A fitted model's guesses for known or invented materials:

compound & symmetry & method & remark & result \\
\hline
Pm-3n Nb3Ge(100) on F-43m BAs(111)A, fit 3 & - & ML-r2SCAN+rVV10 with HSE06 band edges & this method failed a lab check & electron barrier 1.09 eV \\
a-B–Mg–Y–O (18.7 at.% B, 12.3 at.% Mg, 11.5 at.% Y and 57.5 at.% O) & - & ML-r2SCAN & a learned potential made the glass & static dielectric constant 10.1 \\
Mg$_3$Ti$_4$Tc(BO$_3$)$_8$ & No. 2 & ML-r2SCAN+U & - & shear modulus 85 GPa \\
CdSc2Ga4SiO12 & C2 & ML-r2SCAN & - & electronic permittivity 3.66 \\